Estimates, from a fitted model

# ML-estimated elastic constant C12 [gigapascals]
Im-3m MoWTa | 183
PrClO2 | 53
Ti(WO4)2 (P213, #198) | 73
Pt(WO4)2 | 66
CsBaF3 | 23.2
Na2Hf3Zn2O9 | 99
Ho2Ti | 36.2
Nb0.88Mo0.12 (Im-3m, #229) | 138
KLiSeO4 | 22.8
Na0.85Ba0.15 | 5.4
YbZn3 | 35.0
Mn0.4Ti0.6 | 49.4
In0.99Hg0.01 | 32.8
La0.8Nd1.2O3 | 113
Ti0.49V0.51 | 104
TlCaF3 | 28.3
BaFe2Si2 | 46.8
Nb0.04V0.96C0.94 | 113
Cr0.93Fe0.07 | 83
Na15Cd4 | 9.0
Nb0.67Mo0.33 | 146
Fe2Hf0.63Ti0.37 | 97
Sc0.75Ho0.25Mn4Al8 | 32.0
MoTaV | 175
MnI | 17.2
Nb0.61Mo0.39 (Im-3m, #229) | 142
Cu3Sb7 | 42.5
Fe3Ge4 | 66
VMo | 148